Estimates for ideal, clean interfaces

| Crystal | Method | Work of separation [J/m²] |
|---|---|---|
| P-3m1 CaZn2As2(0001) on P-31m SrSb2O6(10-11) | ML-estimated r2SCAN+rVV10 | 0.94 |